Machine-learning estimates for possibly hypothetical materials (not first-principles results):

ML-r²SCAN+rVV10 run on a-SiYBOx (Si:Y:B = 75:20:5) (remark: a learned potential made the glass) finished: mean bond length = 1.800 Å
ML-r²SCAN+rVV10 run on a-HfScYOx (Hf:Sc:Y = 77:13:10) (remark: a learned potential made the glass) finished: mean bond length = 2.128 Å
ML-r²SCAN+rVV10 run on a-Ge–Te–Se (14 at.% Ge, 58 at.% Te and 28 at.% Se) (remark: a learned potential made the glass) finished: mean bond length = 2.617 Å
ML-DFT-r2SCAN run on Fe–B–P metallic glass (80 at.% Fe, 6 at.% B and 14 at.% P) (remark: a learned potential made the glass) finished: mean bond length = 2.537 Å
ML-r²SCAN+rVV10 run on a-Si-Ca-O-N (cation ratio Si:Ca = 85:15, N/(N+O) = 0.11) (remark: a learned potential made the glass) finished: mean bond length = 1.799 Å
ML-r²SCAN+rVV10 run on a-Sb–Te (7 at.% Sb and 93 at.% Te) (remark: a learned potential made the glass) finished: mean bond length = 2.873 Å
ML-r²SCAN+rVV10 run on amorphous aluminum lanthanum yttrium oxide (La/(Al+La+Y) = 0.34, Y/(Al+La+Y) = 0.13) (remark: a learned potential made the glass) finished: mean bond length = 2.174 Å
ML-r²SCAN+rVV10 run on a-TaAlGaOx (Ta:Al:Ga = 94:4:2) (remark: a learned potential made the glass) finished: mean bond length = 1.946 Å